Estimated by a model fitted to DFT

{"compound": "cobalt distannide (100) (I4/mcm) with a VRh3(111) (Pm-3m) overlayer", "method": "estimated r2SCAN+rVV10", "work of interfacial separation [J/m²]": 2.8}
{"compound": "Ti2AlN(0001) (P6_3/mmc) with a FeNi3(111) (Pm-3m) overlayer", "method": "estimated r2SCAN+rVV10", "work of interfacial separation [J/m²]": 5.3}
{"compound": "Im-3m Li(100) on P-3m1 Nd2O3(01-11)", "method": "estimated r2SCAN+rVV10", "remark": "this method failed a lab check: work of separation", "work of interfacial separation [J/m²]": 1.1}
{"compound": "Cmcm NbB(010) on C2/c Ta6S(100)", "method": "estimated r2SCAN+rVV10", "work of interfacial separation [J/m²]": 4.1}
{"compound": "YCu5(0001) (P6/mmm) with a hafnium disilicide (010) (Cmcm) overlayer", "method": "estimated r2SCAN+rVV10", "work of interfacial separation [J/m²]": 3.5}
{"compound": "Ru7B3(0001) (P6_3mc) with a NbGa3(001) (I4/mmm) overlayer", "method": "estimated r2SCAN+rVV10", "work of interfacial separation [J/m²]": 4.4}
{"compound": "germanium(100) (Fd-3m) with a silver(110) (Fm-3m) overlayer", "method": "estimated r2SCAN+rVV10", "remark": "this method failed a lab check: work of separation", "work of interfacial separation [J/m²]": 1.8}
{"compound": "gallium phosphate (0001) (P3_121) with a molybdenum dioxide (10-1) (P2_1/c) overlayer", "method": "estimated r2SCAN+rVV10", "remark": "this method failed a lab check: work of separation", "work of interfacial separation [J/m²]": 1.5}
{"compound": "P6/mmm TaB2(10-11) on C2/m BaBiO3(010)", "method": "estimated r2SCAN+rVV10", "remark": "this method failed a lab check: work of separation", "work of interfacial separation [J/m²]": 2.5}
{"compound": "hafnium ditelluride (0001) (P-3m1) with a LaPd3(111) (Pm-3m) overlayer", "method": "estimated r2SCAN+rVV10", "work of interfacial separation [J/m²]": 1.1}
{"compound": "RbTbSe2(10-11) (R-3m) with a zinc germanium nitride (100) (Pna2_1) overlayer", "method": "estimated r2SCAN+rVV10", "work of interfacial separation [J/m²]": 0.6}
{"compound": "copper aluminum ditelluride (103) (I-42d) with an IrGe4(0001) (P3_121) overlayer", "method": "estimated r2SCAN+rVV10", "remark": "this method failed a lab check: work of separation", "work of interfacial separation [J/m²]": 1.3}
{"compound": "I4/mcm W5Si3(100) on I4/mcm Nb5Si3(100)", "method": "estimated r2SCAN+rVV10", "work of interfacial separation [J/m²]": 4.6}
{"compound": "strontium(001)/nickel germanide (011) interface", "method": "estimated r2SCAN+rVV10", "remark": "this method has passed no lab check, and failed one on pairs that react", "work of separation (WoS) [J/m²]": 2.1}
{"compound": "lutetium monosulfide (100) (Fm-3m) with a FeAl6(001) (Cmcm) overlayer", "method": "estimated r2SCAN+rVV10", "work of interfacial separation [J/m²]": 1.6}
{"compound": "Pnma Cr3C2(001) on Pmmn Cu3Al(021)", "method": "estimated r2SCAN+rVV10", "work of interfacial separation [J/m²]": 3.7}
{"compound": "tin(100)/zinc gallate (001) interface", "method": "estimated r2SCAN+rVV10", "remark": "this method failed a lab check: a work of adhesion's change between two substrates", "work of separation (WoS) [J/m²]": 0.8}
{"compound": "gallium phosphide (110) (F-43m) with a titanium disilicide (021) (Cmcm) overlayer", "method": "estimated r2SCAN+rVV10", "remark": "this method failed a lab check: work of separation", "work of interfacial separation [J/m²]": 1.4}
{"compound": "silicon(110) (Fd-3m) with an yttrium tantalate (001) (P2/c) overlayer", "method": "estimated r2SCAN+rVV10", "work of interfacial separation [J/m²]": 1.2}
{"compound": "Fm-3m PaAs(100) on Pm-3m LiTl(111)", "method": "estimated r2SCAN+rVV10", "work of interfacial separation [J/m²]": 1.2}
{"compound": "CoGa(110) (Pm-3m) with a BaAg2(011) (Imma) overlayer", "method": "estimated r2SCAN+rVV10", "work of interfacial separation [J/m²]": 1.6}
{"compound": "yttrium disilicide (10-11) (P6/mmm) with a vanadium nitride (100) (Fm-3m) overlayer", "method": "estimated r2SCAN+rVV10", "work of interfacial separation [J/m²]": 1.2}
{"compound": "P-3m1 PtSe2(0001) on Fm-3m Ir2P(111)", "method": "estimated r2SCAN+rVV10", "work of interfacial separation [J/m²]": 1.8}
{"compound": "RbYS2(10-14) (R-3m) with a strontium nitride iodide (10-14) (R-3m) overlayer", "method": "estimated r2SCAN+rVV10", "work of interfacial separation [J/m²]": 1}
{"compound": "rubidium calcium fluoride (100) (Pm-3m) with a pentamolybdenum trisilicide (100) (I4/mcm) overlayer", "method": "estimated r2SCAN+rVV10", "remark": "this method failed a lab check: work of separation", "work of interfacial separation [J/m²]": 0.8}
{"compound": "molybdenum ditelluride (001) (P2_1/m) with a TaIr3(111) (Pm-3m) overlayer", "method": "estimated r2SCAN+rVV10", "work of interfacial separation [J/m²]": 1.6}
{"compound": "barium stannate (110) (Pm-3m) with a LaCu2(10-11) (P6/mmm) overlayer", "method": "estimated r2SCAN+rVV10", "remark": "this method failed a lab check: work of separation", "work of interfacial separation [J/m²]": 2.4}
{"compound": "R-3m Y2C(0001) on Fm-3m DyH2(111)", "method": "estimated r2SCAN+rVV10", "work of interfacial separation [J/m²]": 1.8}
{"compound": "P4/nmm CaHBr(001) on Cmc21 Bi2GeO5(110)", "method": "estimated r2SCAN+rVV10", "work of interfacial separation [J/m²]": 0.2}
{"compound": "Zr5Te6(11-20) (P-3m1) with a niobium carbide (100) (Fm-3m) overlayer", "method": "estimated r2SCAN+rVV10", "work of interfacial separation [J/m²]": 1.6}
{"compound": "ZrIr3(110) (Pm-3m) with a hafnium dihydride (112) (I4/mmm) overlayer", "method": "estimated r2SCAN+rVV10", "work of interfacial separation [J/m²]": 4.2}
{"compound": "Ba2ZnN2(001) (I4/mmm) with a palladium(100) (Fm-3m) overlayer", "method": "estimated r2SCAN+rVV10", "remark": "this method failed a lab check: work of separation", "work of interfacial separation [J/m²]": 1.5}